Surrogate-model predictions

We ran estimated r2SCAN+rVV10 on Cu(001) on Na2O(110) (antifluorite structure) (remark: this method failed a lab check: a work of adhesion's change between two substrates) and found that its ideal work of separation is 1.1 J m⁻².
We ran estimated r2SCAN+rVV10 on LaH2(111) on top of PtIn2(111) and found that its ideal work of separation is 1.33 J m⁻².
We ran estimated r2SCAN+rVV10 on RbHoSe2(10-11) on top of BaCO3(001) and found that its ideal work of separation is 0.55 J m⁻².
We ran estimated r2SCAN+rVV10 on ThP(100) on top of TaMoN(001) and found that its ideal work of separation is 1.37 J m⁻².
We ran estimated r2SCAN+rVV10 on Im-3m Cr(100) on F-43m ZnTe(110) (remark: this method failed a lab check: work of separation) and found that its ideal work of separation is 1.31 J m⁻².
When NbPd3(001) on top of BaCu2O2(001) is calculated with estimated r2SCAN+rVV10 (remark: this method failed a lab check: work of separation), the ideal work of separation is 2.83 J m⁻².
When Mo(100) on top of Pt3Ge(112) is calculated with estimated r2SCAN+rVV10, the ideal work of separation is 4.67 J m⁻².
We ran estimated r2SCAN+rVV10 on PrMg(100) on top of Co2MnSi(110) and found that its ideal work of separation is 3.11 J m⁻².
When I4/mcm Cr5B3(101) on P-4m2 Ga2AsP(100) [zincblende (110)] is calculated with estimated r2SCAN+rVV10 (remark: this method failed a lab check: work of separation), the ideal work of separation is 2.92 J m⁻².
We ran estimated r2SCAN+rVV10 on HfN(100) on top of PdSb2(111) and found that its ideal work of separation is 2 J m⁻².
We ran estimated r2SCAN+rVV10 on I4/mmm WSi2(001) on R-3m TlBiTe2(10-14) (remark: this method failed a lab check: work of separation) and found that its ideal work of separation is 1.37 J m⁻².
We ran estimated r2SCAN+rVV10 on R-3 CaMgC2O6(10-11) on P21 Te2O5(001) and found that its ideal work of separation is 0.55 J m⁻².
We ran estimated r2SCAN+rVV10 on F-43m YPtSb(110) on F-43m BeS(110) and found that its ideal work of separation is 0.87 J m⁻².
When Zr5Al3C(0001) on top of Sb2Te(0001) is calculated with estimated r2SCAN+rVV10, the ideal work of separation is 1.86 J m⁻².
We ran estimated r2SCAN+rVV10 on LiPd(10-11) on top of Ti5Se4(100) and found that its ideal work of separation is 1.35 J m⁻².
When AuSn4(010) on top of BaH2(001) is calculated with estimated r2SCAN+rVV10 (remark: this method failed a lab check: work of separation), the ideal work of separation is 0.85 J m⁻².
When Cu3Sn(021) on top of Co2Si(101) is calculated with estimated r2SCAN+rVV10, the ideal work of separation is 3.23 J m⁻².
When Pd7Se4(010) on top of InGaAs2(100) [zincblende (110)] is calculated with estimated r2SCAN+rVV10 (remark: this method failed a lab check: work of separation), the ideal work of separation is 1.5 J m⁻².
We ran estimated r2SCAN+rVV10 on RbDyS2(10-14) on top of Cu2SiS3(010) and found that its ideal work of separation is 0.62 J m⁻².
When Zn(0001) on top of PtSi(011) is calculated with estimated r2SCAN+rVV10, the ideal work of separation is 1.64 J m⁻².
When ZrSi(010) on top of Cs2ZrCl6(100) is calculated with estimated r2SCAN+rVV10 (remark: this method failed a lab check: work of separation), the ideal work of separation is 0.25 J m⁻².
When HfIr3(111) on top of ZnAl2O4(111) is calculated with estimated r2SCAN+rVV10 (remark: this method failed a lab check: work of separation), the ideal work of separation is 3.48 J m⁻².
We ran estimated r2SCAN+rVV10 on TiGa3(112) on top of NbRh3(110) and found that its ideal work of separation is 4.13 J m⁻².
We ran estimated r2SCAN+rVV10 on BaMg2As2(0001) on top of PbSe(111) and found that its ideal work of separation is 0.8 J m⁻².
When VH2(110) on top of ZnTe(110) is calculated with estimated r2SCAN+rVV10 (remark: this method failed a lab check: work of separation), the ideal work of separation is 0.86 J m⁻².
When LaRh(010) on top of NiO(100) is calculated with estimated r2SCAN+rVV10 (remark: this method failed a lab check: work of separation), the ideal work of separation is 1.21 J m⁻².
We ran estimated r2SCAN+rVV10 on Fe3O4(100) on top of Ge(100) (remark: this method failed a lab check: work of separation) and found that its ideal work of separation is 1.5 J m⁻².
We ran estimated r2SCAN+rVV10 on V2AlC(0001) on top of Re(0001) and found that its ideal work of separation is 5.94 J m⁻².
When I4/mmm TiGa3(101) on Cmcm Al2TiO5(010) is calculated with estimated r2SCAN+rVV10 (remark: this method failed a lab check: work of separation), the ideal work of separation is 1.23 J m⁻².
When CeO2(110) on top of orthorhombic BaTiO3(010) is calculated with estimated r2SCAN+rVV10, the ideal work of separation is 1.39 J m⁻².
When Bi4Si3O12(100) on top of PtS(101) is calculated with estimated r2SCAN+rVV10, the ideal work of separation is 0.5 J m⁻².
We ran estimated r2SCAN+rVV10 on Ta2N(0001) on top of Ti3O(10-10) and found that its ideal work of separation is 4.45 J m⁻².